Estimates from a network trained on simulations for known or invented materials

| Formula | Space group | Method | Static k value |
|---|---|---|---|
| RuNi₁₀Cr₅Sc₂O₂₂ | P1̄ | ML-r2SCAN+U and HSE06 | 11.8 |